ML estimates for materials that may not exist (not calculations):

orthorhombic GeAsSe(001)/tetragonal BaTiO3(100) stack / ML-r²SCAN+rVV10 with HSE06 band edges / barrier height for holes going from GeAsSe to BaTiO3 0.59 eV
AlGaSb2(001)/Ti5Ge3 interface / ML-r2SCAN / interface energy 0.83 J m-2
NbRuSb (F-43m), O(Sb) / ML-r²SCAN with HSE06 band edges (remark: further charges may be stable) / (1-/0) charge transition level above the VBM 0.49 eV
Y2CoNi9 (Cmmm) / ML-r2SCAN / E_form -0.25 eV per atom
Sr4ZnIn2 (R-3m) / ML-r2SCAN / ρ(300 K) 118 μΩ-cm
Ca12Sn5Pb8S25 (P1), (111) facet, from the bulk band edges / ML-HSE06 / IP 4.45 eV
CuBSe2 (Pna21), Cr on Cu's site, in the growth that favours it most / ML-r²SCAN with HSE06 band edges (remark: further charges may be stable) / midgap formation energy 2.25 eV
AlGaAs2(110)/Ba interface / ML-r²SCAN with HSE06 band edges (remark: this method failed a lab check) / Schottky barrier height for electrons 0.76 eV
Sc3Pd10 (P63/mmc), pair of Pd_Sc and Sc_Pd antisite defects, charge: 0 / ML-r2SCAN / formation energy of a close antisite pair 1.50 eV
Ba6FeO7 (P63/mmc) / ML-r²SCAN+U / estimated VBM–CBM gap 1.82 eV
CuAl2 on ZnTe(001) / ML-r²SCAN with HSE06 band edges (remark: this method failed a lab check) / Schottky barrier height for electrons 1.00 eV
amorphous Ta45Si43La12 oxynitride with 11% N / an ML model of a learned potential / ρ 5.26 g cm⁻³
Na5Lu4Si4O16F (I-4) / ML-r2SCAN (remark: without LO-TO splitting) / top zone-centre optical mode 1000 cm-1
Hf4W3Pd4Os (P3m1) / ML-r2SCAN / rigidity modulus 76 GPa
junction between SrZrO3 and YInO3 on SrHf0.75Ti0.25O3(001) / an ML model of a dielectric-dependent hybrid with spin–orbit coupling (remark: this method failed a lab check) / barrier height for holes going from SrZrO3 to YInO3 -0.71 eV
cubic KMgF3(100) covered by orthorhombic SrHfO3(010) / ML-r²SCAN+rVV10 (remark: this method failed a lab check) / W_sep 2.08 J m-2
Mn (P4132), dilute As impurity / ML-r2SCAN / dissolution energy from the elemental solute -0.61 eV
CaY2O4 (Cmcm), Ca on Y's site, in the growth that favours it most / ML-r²SCAN with HSE06 band edges (remark: further charges may be stable) / midgap formation energy 0.02 eV
LiScSi4Zr15O39 (P1) / ML-r2SCAN / estimated VBM–CBM gap 1.67 eV
La(001) bonded to corundum-structured Al2O3(01−12) / ML-r²SCAN+rVV10 (remark: this method failed a lab check) / W_sep 1.65 J m-2
Sr2NiMoO6 (Fm-3m), (111) surface, from the bulk band edges / ML-r²SCAN+U / IP 4.96 eV
cubic TiW(100) [bcc (100)]/orthorhombic RuGa2(111) interface / ML-r²SCAN+rVV10 with HSE06 band edges (remark: this method failed a lab check) / Schottky barrier height for electrons 0.79 eV
C7H5ON (P-1), V(O)⁰, oxygen-rich environment / ML-r2SCAN / E_f 3.11 eV
ordered BeTe0.5S0.5 (P-4m2), T = 300 K / ML-r²SCAN+rVV10 / k_L (no isotope scattering) 60 W m⁻¹ K⁻¹
glassy Al13In20As10Se57 / ML-r²SCAN+rVV10 (remark: a learned potential made the glass) / Young's modulus E 30.9 GPa
Pt, dilute Cu impurity / ML-r2SCAN / dissolution energy from the elemental solute -0.45 eV
MgIn2SnAs4 (I-42m) / ML-r²SCAN+rVV10 / E_form -0.38 eV per atom
SnSe (P63mc), (21-30) facet / ML-r²SCAN+rVV10 / surface formation energy 0.31 J m-2
Sc2Be3GeC4 (Amm2) / ML-r2SCAN / K_0 166 GPa
glassy Si0.64Al0.32Ti0.04O1.679N0.107 / an ML model of a learned potential / ρ 2.43 g cm⁻³
Li(110) on KCl(001) (rock salt structure) / ML-r²SCAN+rVV10 (remark: this method failed a lab check) / W_sep 0.22 J m-2
MnIn3Te4S (R3m), pair of In_Mn and Mn_In antisite defects, charge: 0 / ML-r²SCAN+rVV10 / formation energy of a close antisite pair 0.16 eV